Neural-network predictions for real and hypothetical materials:

With ML-DFT (r2SCAN), we obtain for AuBiSe2 in Cmcm, #63 an electronic contribution to the dielectric constant from r2SCAN of 15.8.
Calculations on LaTl2IBr6 in I4/mmm with ML-r2SCAN and r2SCAN+rVV10 yield an ion-clamped dielectric constant of 4.14.
Calculations on ZnLa2RaO5 in I4/mcm, #140 with ML-DFT (r2SCAN) yield an electronic contribution to the dielectric constant from r2SCAN of 4.47.
With ML-hybrid DFT (HSE06), we obtain for SrGeS2 in P21/c, #14 an ion-clamped dielectric constant of 6.05.
With ML-DFT (r2SCAN), we obtain for La2BaO2F4 in I4/mmm, #139 an ion-clamped dielectric constant of 3.05.
With ML-hybrid DFT (HSE06), we obtain for FeBaF6 in P-1, #2 an ion-clamped dielectric constant of 2.82.
With ML-HSE06, on the structure from r2SCAN, we obtain for Zr2Dy2O7 pyrochlore a HSE06 electronic dielectric constant of 4.11.
With ML-hybrid DFT (HSE06), we obtain for Ba2(PO4)Cl in Pna21 an ion-clamped dielectric constant of 2.81.
Calculations on BaGa2Ir4Se10 in C2/c with ML-DFT (r2SCAN) yield an electronic contribution to the dielectric constant from r2SCAN of 12.5.
Calculations on Tl3OBr in Pnma, #62 with ML-hybrid DFT (HSE06) yield an ion-clamped dielectric constant of 6.91.
Calculations on SnHf8Ba9O27 in P-31m, #162 with ML-DFT (r2SCAN) yield an ion-clamped dielectric constant of 4.26.
Calculations on PaCr2BaO8 in P-1, #2 with ML-hybrid DFT (HSE06) yield an ion-clamped dielectric constant of 3.97.